crystal  functional  remark  result
amorphous lanthanum silicon titanium oxide (Si/(La+Si+Ti) = 0.34, Ti/(La+Si+Ti) = 0.08)  ML-DFT-r2SCAN  a learned potential made the glass  predicted gap with tail states 3.91 eV
a-Se-Ga-Ge (24 at.% Ga and 17 at.% Ge, balance Se)  ML-DFT-HSE06  a learned potential made the glass  predicted electronic band gap ignoring tail states 2.37 eV
amorphous aluminum magnesium oxide (Al0.88Mg0.12O1.44)  ML-DFT-HSE06  a learned potential made the glass  predicted gap with tail states 5.07 eV
a-Se-As-Te (39 at.% As and 18 at.% Te, balance Se)  ML-r2SCAN+D3  a learned potential made the glass  predicted electronic band gap ignoring tail states 1.41 eV
a-SiTaTiON (16.1 at.% Si, 14.7 at.% Ta, 4.2 at.% Ti, 41 at.% O and 24.1 at.% N)  ML-DFT-HSE06  a learned potential made the glass  predicted gap with tail states 3.11 eV
amorphous As74Y26 oxynitride with 40% N  ML-DFT-r2SCAN  a learned potential made the glass  predicted gap with tail states 2.65 eV
a-ScSiAlON (23.7 at.% Sc, 13.9 at.% Si, 3.3 at.% Al, 40.8 at.% O and 18.3 at.% N)  ML-DFT-HSE06  a learned potential made the glass  predicted gap with tail states 4.10 eV
a-Se-S-As-Ge (20 at.% S, 16 at.% As and 9 at.% Ge, balance Se)  ML-DFT-HSE06  a learned potential made the glass  predicted electronic band gap ignoring tail states 2.44 eV
a-Te-Sb-Ge (6 at.% Sb and 3 at.% Ge, balance Te)  ML-DFT-HSE06  a learned potential made the glass  predicted electronic band gap ignoring tail states 1.09 eV
a-Se-Te-Sb-As (13 at.% Te, 12 at.% Sb and 12 at.% As, balance Se)  ML-r2SCAN+D3  a learned potential made the glass  predicted electronic band gap ignoring tail states 1.22 eV
amorphous As52Sr28Ta20 oxynitride with 20% N  ML-DFT-HSE06  a learned potential made the glass  predicted gap with tail states 3.74 eV
a-Te-As-Ga (24 at.% As and 23 at.% Ga, balance Te)  ML-DFT-HSE06  a learned potential made the glass  predicted electronic band gap ignoring tail states 1.49 eV
amorphous Sb57Al43 oxynitride with 39% N  ML-DFT-HSE06  a learned potential made the glass  predicted gap with tail states 2.80 eV
a-AlScSrON (31.7 at.% Al, 9.9 at.% Sc, 1.3 at.% Sr, 44 at.% O and 13.1 at.% N)  ML-DFT-HSE06  a learned potential made the glass  predicted gap with tail states 4.15 eV
a-SiTiON (32.5 at.% Si, 1.7 at.% Ti, 60.5 at.% O and 5.3 at.% N)  ML-DFT-r2SCAN  a learned potential made the glass  predicted gap with tail states 2.94 eV
a-Se-Ga (23 at.% Ga, balance Se)  ML-r2SCAN+D3  a learned potential made the glass  predicted electronic band gap ignoring tail states 1.31 eV